Learned estimates of DFT results for known or invented materials (not calculations)

ML-DFT-r2SCAN run on a-Ti₀.₄Ta₀.₃₄Ba₀.₂₆O₁.₉₁ (remark: a learned potential made the glass) finished: ε_s = 19.3
ML-DFT-r2SCAN run on amorphous Hf91Lu6Al3 oxynitride with 50% N (remark: a learned potential made the glass) finished: ε_s = 24.3
ML-DFT-r2SCAN run on amorphous B62P21Al17 oxide (remark: a learned potential made the glass) finished: ε_s = 4.00
ML-DFT-r2SCAN run on a-Y₀.₅₁Te₀.₄₃Ta₀.₀₆O₁.₇₇₅ (remark: a learned potential made the glass) finished: ε_s = 17.4
ML-DFT-r2SCAN run on a-Si₀.₅Al₀.₄₁Zr₀.₀₉OxNy (N/(N+O) = 0.7) (remark: a learned potential made the glass) finished: ε_s = 10.3
ML-DFT-r2SCAN run on a-Si₀.₅₈Y₀.₄₂OxNy (N/(N+O) = 0.5) (remark: a learned potential made the glass) finished: ε_s = 13.1
ML-DFT-r2SCAN run on a-Ta₀.₈₃Si₀.₁Nb₀.₀₇O₂.₄₅ (remark: a learned potential made the glass) finished: ε_s = 16.9
ML-DFT-r2SCAN run on a-Al₀.₅Ti₀.₃₂La₀.₁₈O₁.₆₆ (remark: a learned potential made the glass) finished: ε_s = 16.7